Estimates, from a fitted model

# ML-estimated c-axis lattice constant [Å]; ML-estimated total thermal conductivity [W/m·K]
NbZnH4NO4 (P6_3) | 6.96 1.32
AsMnSV (P4/nmm) | 9.14 4.37
CaY2Cu2O6 (I4/mmm) | 13.42 3.71
Eu2MnSi2S6O (P-421m) | 5.95 1.41
Na3GdMn2.9Ta0.1As3O15 (P6_3/m) | 7.36 2.29
Pb0.38Zn0.02Ca0.3Ba0.3MoO4 (I4_1/a) | 14.14 1.83
Hf0.66Ti0.34B2 (P6/mmm) | 4.037 95
Na3Ho3Bi4O12 (P6_3mc) | 9.96 1.47
Ce2Al15Pt3 (P6_3/mcm) | 9.40 21.2
Pr0.4Nd0.6Ni1.78As2 (I4/mmm) | 11.55 14.1
PrFeSi (P4/nmm) | 7.11 5.7
TaGa2 (P6222) | 6.06 13.3
NdLu2Ge2 (P4/mbm) | 5.75 6.9
Cd3AsSe4Br (P6_3mc) | 9.90 0.61
CaMgZn (P-62m) | 6.62 41.2
MgAl2Sn2 (P-3m1) | 7.14 10.5
BaCeN2 (R-3m) | 16.73 3.93
LiCu4P3O12 (I-42d) | 9.72 2.97
TmNaGe (P-62m) | 5.12 1.81
LaZn0.96Pt0.04Pb (P63/mmc) | 11.09 1.71
Rb0.05Li1.95TiGeO5 (P4/nmm) | 6.04 3.72
La0.9Tb0.1Au0.97Sb2 (P4/nmm) | 10.98 13.9
MnPd2 (I4/mmm) | 6.37 46.8
Y3Si7S (P6_3/mmc) | 11.76 13.2
InPIr5 (P4/mmm) | 6.80 13.4
Sr2Mn2Bi2Se (P6_3/mmc) | 15.70 1.60
CuMoO2 (R-3m) | 19.38 9.2
TbZn2Ge2 (I4/mmm) | 9.26 16.6
Nb2SB0.95Eu0.05 (P63/mmc) | 13.28 25.1
Ti0.67Ru0.33 (P6_3/mmc) | 8.42 28.3
DyFeIn5 (P4/mmm) | 8.05 29.4
In3Si (I4/mmm) | 7.32 47.2